Machine-learning estimates for possibly hypothetical materials (not first-principles results).

amorphous Si56La44 oxide was studied in ML-r2SCAN meta-GGA (remark: a learned potential made the glass), where its static dielectric constant equals 12.6. Within ML-r2SCAN meta-GGA, the (001) surface of NbCrPt2 [P4/mmm] is found to have a work function of 4.36 eV. A (110) slab of VNiSb [F$\bar{4}$3m] was studied in ML-r2SCAN meta-GGA, where its work function equals 4.48 eV. Within ML-r²SCAN+rVV10, glassy Se$_{0.5}$Ga$_{0.44}$Sb$_{0.06}$ (remark: a learned potential made the glass) is found to have a formation energy of -0.51 eV/atom. Within ML-r²SCAN+rVV10, AgSbAs$_2$ [Ibam] is found to have a predicted band gap of 0.00 eV. Within ML-r2SCAN meta-GGA, BaCaGa$_2$Si$_2$ [I4/mcm] is found to have a formation energy of -0.51 eV per atom. Within ML-r2SCAN meta-GGA, Zr2Ru3SbAs [R3m] is found to have a mean lattice thermal conductivity with one isotope of each element at 300 K by the Boltzmann equation in r2SCAN of 11.1 W/(m K). A neutral Ag-site vacancy in Cs$_2$AgVTe$_4$ [Fddd] (silver chemical potential at its upper limit) was studied in ML-r²SCAN+rVV10, where its formation energy equals 1.06 eV. Within ML-r2SCAN meta-GGA, a (11$\bar{2}$2) slab of KTaO$_2$F [P3$_1$21] is found to have a surface energy of 0.83 J/m². The (010) surface of Y3RuRh2 [Fmm2] was studied in ML-RPBE, where its adsorption energy of N by RPBE equals -0.90 eV. Within ML-r2SCAN meta-GGA, Sb$_2$TeSe$_2$ [P$\bar{3}$c1] is found to have an electron effective mass of 0.161 electron masses. A (103) slab of Hf$_5$Mo$_2$ [Pmma] was studied in ML-r2SCAN meta-GGA, where its surface energy equals 2.13 J/m². Y$_3$In$_4$BiO$_8$ [R3m] was studied in ML-r2SCAN meta-GGA, where its electron effective mass equals 0.40 electron masses. BaMnCl4 [Cmc21] was studied in ML-PBEsol+U, where its static dielectric constant equals 10.4. LaMgPb [P6$_3$/mmc] was studied in ML-HSE06 hybrid DFT, where its predicted band gap equals 0.00 eV. Tl$_3$Zn$_2$NiF$_9$ [P$\bar{3}$m1] was studied in ML-r²SCAN+U, where its electron effective mass equals 1.56 electron masses. monolayer MoSSe (S side down) on TiN(100) was studied in ML-r²SCAN+rVV10, where its unrelaxed work of separation equals 0.82 J/m². Within ML-r2SCAN meta-GGA, a (112) slab of CsHf$_2$Sb$_2$N [P4/mmm] is found to have an adsorption energy of F by r2SCAN of -2.36 eV. Within ML-r2SCAN meta-GGA, Zr4As3S [R-3m] is found to have a formation energy of -1.38 eV per atom. Within ML-r2SCAN meta-GGA, Pb$_4$Ir$_3$O$_{14}$ [Cmmm] is found to have a predicted band gap of 0.00 eV. A (010) slab of Pm$_{29}$CdN$_{29}$S [C2/m] (from the bulk band edges) was studied in ML-r2SCAN meta-GGA (remark: 4f levels left out), where its ionization energy equals 3.02 eV. Within ML-r²SCAN with HSE06 band edges, Te at the As position in Ta$_4$Co$_5$As$_5$ [I$\bar{4}$] (remark: further charges may be stable) is found to have a transition level above valence band (0/-1) of 1.98 eV. As at the S position in lanthanum disulphide (LaS$_2$) [Pnma] was studied in ML-r²SCAN with HSE06 band edges (remark: further charges may be stable), where its transition level above valence band (0/-1) equals 0.69 eV. Within ML-r²SCAN+rVV10, Fr$_2$HgPo$_2$ [C2/m] is found to have a bulk modulus of 11.0 GPa. Fm-3m TaC(100) on R-3m SmSI(0001) was studied in ML-r²SCAN+rVV10 (remark: this method failed a lab check), where its work of separation equals 0.36 J/m². Within ML-r2SCAN meta-GGA, a (321) slab of Pt$_3$Ni [Pm$\bar{3}$n] is found to have a surface energy of 1.86 J/m². Within ML-HSE06, on the structure from r²SCAN+U, BaMn(PO$_4$)$_2$ [C2/m] is found to have an electronic permittivity of 3.49. A (10$\bar{1}$1) slab of Li$_3$Y$_{13}$O$_{10}$N$_6$ [R$\bar{3}$m] was studied in ML-r2SCAN meta-GGA, where its surface energy equals 1.24 J/m². A (001) slab of Ti$_6$AlGe$_2$ [Immm] was studied in ML-r2SCAN meta-GGA, where its work function equals 3.87 eV. Within ML-r2SCAN meta-GGA, a (010) slab of ScCrNb$_2$O$_8$ [Imm2] is found to have an ionization energy of 6.38 eV. Within ML-r2SCAN meta-GGA, crystalline IrNb on amorphous HfO2 (remark: a learned potential made the glass) is found to have a unrelaxed work of separation of 3.78 J/m². Within ML-r²SCAN+rVV10, HfSe$_2$ monolayer/Pt(100) is found to have a unrelaxed work of separation of 1.46 J/m².